## Sn$_2$CeLaO$_2$S$_2$ (P4mm, #99)
ML-r2SCAN results
plasma frequency: 1.32 eV

## Os$_3$ReHf$_4$ (Im$\bar{3}$m, #229)
ML-r2SCAN results
plasma frequency: 5.34 eV

## RhNi$_2$Ba (Pmmn, #59)
ML-r2SCAN results
plasma frequency: 2.57 eV

## CuSc$_3$Se (Cmcm, #63)
ML-r2SCAN results
plasma frequency: 2.38 eV

## PdNiIn$_4$Mg$_4$Sr$_2$ (R$\bar{3}$m, #166)
ML-r2SCAN results
plasma frequency: 4.39 eV

## Y4Hf2PoTe4As2S (P1)
ML-r2SCAN results
plasma frequency: 2.19 eV

## Zr$_2$SiRhW$_3$ (P6$_3$/mmc, #194)
ML-r2SCAN results
plasma frequency: 3.12 eV

## ZnRu$_2$Ba$_2$Sb$_4$ (Pm, #6)
ML-r2SCAN results
plasma frequency: 2.73 eV